Values estimated by a neural network for known or invented materials (not simulated directly).

[ML-r2SCAN+rVV10 with HSE06 band edges] orthorhombic ScAlN2(110) [wurtzite (10-10)]/orthorhombic K2PtS2(001) junction: valence offset (film less substrate) = -0.33 eV
[ML-r2SCAN+rVV10 with HSE06 band edges] rhombohedral CaCN2(01-12)/tetragonal Ga2AsP(100) [zincblende (110)] junction: valence offset (film less substrate) = -2.15 eV
[ML-r2SCAN+rVV10 with HSE06 band edges] tetragonal InGaSb2(100) [zincblende (110)]/cubic AlP(110) junction, fit 3: valence offset (film less substrate) = 1.37 eV
[ML-r2SCAN+rVV10 with HSE06 band edges] hexagonal K3Bi(10-10)/orthorhombic MgTe2O5(010) junction: valence offset (film less substrate) = 2.33 eV